Surrogate-model predictions

cubic LaSb(100)/rhombohedral PdCoO2(01-15) stack
functional: surrogate r2SCAN+rVV10
work of interfacial separation: 2.06 J/m2

tetragonal NbPd3(112)/rhombohedral NaScO2(10-14) stack
functional: surrogate r2SCAN+rVV10
remark: this method failed a lab check: work of separation
work of interfacial separation: 1.14 J/m2

tetragonal CoPt(101)/rhombohedral NaErS2(10-11) stack
functional: surrogate r2SCAN+rVV10
remark: this method failed a lab check: work of separation
work of interfacial separation: 1.35 J/m2

tetragonal V3B2(100)/cubic GeTe(100) stack
functional: surrogate r2SCAN+rVV10
remark: this method failed a lab check: work of separation
work of interfacial separation: 3.53 J/m2

CsCl-type NdCd(110)/cubic CsAu(110) stack
functional: surrogate r2SCAN+rVV10
remark: this method failed a lab check: work of separation
work of interfacial separation: 0.95 J/m2

I4/mmm In(001) on I-42d CdGeAs2(110)
functional: surrogate r2SCAN+rVV10
remark: this method failed a lab check: work of separation
work of interfacial separation: 0.86 J/m2

cubic MgAu(110)/cubic Ho2O3(110) stack
functional: surrogate r2SCAN+rVV10
remark: this method failed a lab check: work of separation
work of interfacial separation: 1.22 J/m2

P63/mmc CuScO2(10-10) on I-42d AgInSe2(103)
functional: surrogate r2SCAN+rVV10
work of interfacial separation: 0.78 J/m2

fcc Au(110)/hexagonal SrP(10-10) stack
functional: surrogate r2SCAN+rVV10
remark: this method failed a lab check: work of separation
work of interfacial separation: 2.1 J/m2

Pbam Ru5Si3(010) on I-42d AgGaS2(110)
functional: surrogate r2SCAN+rVV10
remark: this method failed a lab check: work of separation
work of interfacial separation: 2.07 J/m2

hexagonal Cd(10-10)/SiC(110) (F-43m) stack
functional: surrogate r2SCAN+rVV10
remark: this method failed a lab check: work of separation
work of interfacial separation: 1.79 J/m2

Nb(110) on TiB(210) (FeB structure)
functional: surrogate r2SCAN+rVV10
remark: this method has passed no lab check, and failed one on pairs that react
work of separation (WoS): 4.37 J/m2

hexagonal Hf5Ge3(10-10)/cubic HfO2(111) stack
functional: surrogate r2SCAN+rVV10
remark: this method failed a lab check: work of separation
work of interfacial separation: 1.96 J/m2

rhombohedral KPrTe2(0001)/rhombohedral Al2O3(0001) stack
functional: surrogate r2SCAN+rVV10
work of interfacial separation: 0.82 J/m2

R-3 NaBiO3(0001) on P-3m1 SrMg2Sb2(0001)
functional: surrogate r2SCAN+rVV10
work of interfacial separation: 1.39 J/m2

Sc(0001) coating on Sr-terminated SrZrO3(010)
functional: surrogate r2SCAN+rVV10
remark: this method failed a lab check: a work of adhesion's change between two substrates
work of separation (WoS): 1.39 J/m2

Zr(0001) coating on LaAlO3(10−14)
functional: surrogate r2SCAN+rVV10
remark: this method failed a lab check: a work of adhesion's change between two substrates
work of separation (WoS): 2.42 J/m2

hexagonal MnTe(10-12)/tetragonal Ca3BN3(110) stack
functional: surrogate r2SCAN+rVV10
work of interfacial separation: 0.87 J/m2

cubic TiRu(110)/rhombohedral RbLaO2(10-14) stack
functional: surrogate r2SCAN+rVV10
remark: this method failed a lab check: work of separation
work of interfacial separation: 1.06 J/m2

orthorhombic KNbO3(010)/cubic MgAl2O4(110) stack
functional: surrogate r2SCAN+rVV10
work of interfacial separation: 2.47 J/m2

Fd-3m SrPd2(100) on I4/mmm TiGa3(001)
functional: surrogate r2SCAN+rVV10
work of interfacial separation: 2.86 J/m2

Pm-3m MgAg(110) on Pm-3m CoAl(110)
functional: surrogate r2SCAN+rVV10
work of interfacial separation: 2.77 J/m2

bcc Li(100)/fcc Au(100) stack
functional: surrogate r2SCAN+rVV10
work of interfacial separation: 2.79 J/m2

hexagonal Ru2B3(10-12)/hexagonal Co(10-11) stack
functional: surrogate r2SCAN+rVV10
work of interfacial separation: 4.36 J/m2